Properties predicted by machine learning for real and hypothetical materials

With ML-r²SCAN, we obtain for the Ni_Hf + Hf_Ni antisite pair in Hf11 Ni1 O24 (space group P1) (charge: 0) an E_f (close antisite pair) of 1.40 eV.
With ML-r2SCAN+rVV10, we obtain for the As_Sb + Sb_As antisite pair in ordered AlSb0.75As0.25 (space group P-43m) (charge: 0) an E_f (close antisite pair) of -0.15 eV.
With ML-r²SCAN, we obtain for the Fe_In + In_Fe antisite pair in Fe3 In2 (space group C2) (charge: 0) an E_f (close antisite pair) of 1.04 eV.
Calculations on the La_Zn + Zn_La antisite pair in La2 Sb1 Zn1 (space group Amm2) (charge: 0) with ML-r2SCAN+rVV10 yield an E_f (close antisite pair) of 2.54 eV.
Calculations on the Sb_O + O_Sb antisite pair in O6 S1 Sb2 (space group P2_12_12) (charge: 0) with ML-r2SCAN+rVV10 yield an E_f (close antisite pair) of 5.67 eV.
Calculations on the Au_Gd + Gd_Au antisite pair in Au1 Gd1 Te2 (space group P-42_1m) (charge: 0) with ML-r2SCAN+rVV10 yield an E_f (close antisite pair) of 1.64 eV.
Calculations on the Cr_Sn + Sn_Cr antisite pair in Cr1 Sn1 Te3 (space group R-3) (charge: 0) with ML-r2SCAN+rVV10 yield an E_f (close antisite pair) of 1.27 eV.
Calculations on the Pt_Hf + Hf_Pt antisite pair in Hf1 Pt8 (space group I4/mmm) (charge: 0) with ML-r²SCAN yield an E_f (close antisite pair) of 1.82 eV.
With ML-r²SCAN, we obtain for the Ga_Pd + Pd_Ga antisite pair in Ga1 Pd1 Y1 (space group Pnma) (charge: 0) an E_f (close antisite pair) of 0.72 eV.
Calculations on the Cs_Rb + Rb_Cs antisite pair in Cs1 Ga1 O3 Rb2 (space group C2/m) (charge: 0) with ML-r²SCAN yield an E_f (close antisite pair) of 0.32 eV.
With ML-r²SCAN, we obtain for the Pd_Cu + Cu_Pd antisite pair in Cu3 Pd5 (space group Fmmm) (charge: 0) an E_f (close antisite pair) of 0.19 eV.
With ML-r²SCAN, we obtain for the Cu_Se + Se_Cu antisite pair in Cu2 Na3 P1 Se5 (space group P-1) (charge: 0) an E_f (close antisite pair) of 2.48 eV.
With ML-r²SCAN, we obtain for the Zr_N + N_Zr antisite pair in Mg1 N2 Zr1 (space group P3m1) (charge: 0) an E_f (close antisite pair) of 10.65 eV.
With ML-r²SCAN, we obtain for the Si_Co + Co_Si antisite pair in Be10 Co5 Si3 (space group Pm-3m) (charge: 0) an E_f (close antisite pair) of 1.16 eV.
With ML-r²SCAN, we obtain for the Hf_Co + Co_Hf antisite pair in Co2 Hf2 Zn1 (space group P4/mbm) (charge: 0) an E_f (close antisite pair) of 2.12 eV.
Calculations on the Mn_Po + Po_Mn antisite pair in As1 Mn4 Po3 (space group P-6m2) (charge: 0) with ML-r²SCAN yield an E_f (close antisite pair) of 3.98 eV.
Calculations on the Mg_Mo + Mo_Mg antisite pair in double perovskite Ba2MgMoO6 (charge: 0) with ML-r2SCAN+U yield an E_f (close antisite pair) of 3.30 eV.
With ML-r²SCAN, we obtain for the Na_Mg + Mg_Na antisite pair in Mg6 Na1 S8 Tl1 (space group Fm-3m) (charge: 0) an E_f (close antisite pair) of 0.09 eV.
Calculations on the Ca_Nb + Nb_Ca antisite pair in Ca1 Nb1 O3 (space group Cmcm) (charge: 0) with ML-r²SCAN yield an E_f (close antisite pair) of 3.23 eV.
With ML-r2SCAN+rVV10, we obtain for the Te_Zr + Zr_Te antisite pair in Mg1 Te3 Zr2 (space group R3m) (charge: 0) an E_f (close antisite pair) of 4.61 eV.
With ML-r²SCAN, we obtain for Mn and Zr on each other's sites in Zr3Ta10Mn3Ge5 (space group P-62m) (charge: 0) an E_f (close antisite pair) of 1.76 eV.
Calculations on the Ge_Na + Na_Ge antisite pair in Ge1 Na2 O3 (space group Cmc2_1) (charge: 0) with ML-r2SCAN+U yield an E_f (close antisite pair) of 3.16 eV.
Calculations on the Zn_Mg + Mg_Zn antisite pair in ordered Mg0.5Zn0.5S (space group R3m) (charge: 0) with ML-r²SCAN yield an E_f (close antisite pair) of -0.12 eV.
With ML-r2SCAN+rVV10, we obtain for Ag and Y on each other's sites in AgY2O4 (space group Fd-3m) (charge: 0) an E_f (close antisite pair) of 1.01 eV.